These calculated values have been blurred a little, so none is exact

approximate HSE06 gives the Hf–Ti complex (Hf_Al–Ti_Al) in AlN (aluminum nitride) (remark: at or just beyond a band edge in HSE06) a (-1/-2) charge transition level below the CBM of -0.72 eV.
approximate HSE06 predicts that the Hf–Hf complex (Hf_Si–Hf_Si) in beta-silicon nitride (remark: some electrons of Hf_Si–Hf_Si(-3) may be the host's own) has a (-2/-3) charge transition level above the VBM of 5.9 eV.
approximate r2SCAN predicts that Li diffusing interstitially in bixbyite indium oxide (q=+1) has a 3D migration barrier of 0.5 eV.
approximate r2SCAN gives Cr diffusing interstitially in bulk 2H-molybdenum disulfide (q=+1, unpaired electrons: 5) a ΔE_m for migration in the (0 0 1) plane of 0.83 eV.
approximate HSE06 predicts that the As–Si complex (As_Ga–Si_Ga) in GaAs (gallium arsenide) has a (+3/+2) charge transition level above the VBM of 0.24 eV.
approximate HSE06 predicts that a vacancy of O next to a vacancy of O in Si2N2O (space group Cmc21) has a (0/-1) charge transition level above the VBM of 5.14 eV.
approximate HSE06 predicts that the Ca–Ca complex (Ca_Zr–Ca_Zr) in monoclinic zirconia (space group P21/c) (remark: the host may rearrange around Ca_Zr–Ca_Zr(-2)) has a (-2/-4) charge transition level above the VBM of 2.41 eV.
approximate HSE06 predicts that the Be–Ca complex (Be_Ga–Ca_Ga) in GaN (gallium nitride) has a complex binding energy ((Be_Ga–Ca_Ga)^× from Be_Ga^× + Ca_Ga^×, energy cost of separating the pair) of 0.9 eV.
approximate HSE06 gives B on Mg's site next to Li on Mg's site in MgO (space group Fm-3m) a (+1/0) charge transition level above the VBM of -0.05 eV.
approximate HSE06 predicts that the In–Sn complex (In_Hf–Sn_Hf) in m-hafnium oxide (remark: the host may rearrange around In_Hf–Sn_Hf(+1); the host may rearrange around In_Hf(+1)) has a complex binding energy ((In_Hf–Sn_Hf)^• from In_Hf^• + Sn_Hf^×, energy cost of separating the pair) of 0 eV.
approximate r2SCAN predicts that As migration by the interstitial mechanism in LaAlO3 (space group R-3c) (rhombohedral, charge +3) (remark: At the highest saddle the closed shell isn't the lowest electronic state) has a 3D migration barrier of 0.79 eV.
approximate HSE06 gives the In–N complex (In_Zn–N_Se) in ZnSe (zinc selenide) a complex binding energy ((In_Zn–N_Se)^× from In_Zn^• + N_Se′, energy cost of separating the pair) of 0.74 eV.
approximate HSE06 gives Be on Ga's site next to interstitial Li in β-Ga2O3 (space group C2/m) a (+1/0) charge transition level above the VBM of 0.91 eV.
approximate HSE06 gives a C-vacancy complex (C_Si–Va_Si) in Si (silicon) a complex binding energy ((C_Si–Va_Si)^• from C_Si^× + Va_Si^•, energy cost of separating the pair) of 0.51 eV.
approximate HSE06 predicts that the F–vacancy complex (F_O–Va_O) in zircon (ZrSiO4) has a complex binding energy (Fermi level at the valence band maximum, energy cost of separating the pair) of -0.06 eV.
approximate HSE06 gives Ga diffusing interstitially in wurtzite beryllium oxide (q=+1) a ΔE_m for migration in the (0 0 1) plane of 1.7 eV.